Task: estimate the ML-r²SCAN result for Ir2GaLiSe3O2 (P3).
Answer: hole effective mass mp* 0.79 m₀

Task: estimate the ML-r2SCAN+rVV10 result for the Ba_Ca–Ca_Ba double antisite in Ca2BaP2 (P-3m1) (charge: 0).
Answer: E_f (close antisite pair) 1.42 eV

Task: estimate the ML-GGA-PBEsol result for Cu3RuSc2 (P63/mmc).
Answer: B0 140 GPa

Q: What does ML-r²SCAN give for Ca2Cr3Ni6Sb (P-1)?
A: The ΔHf is -0.12 eV atom⁻¹.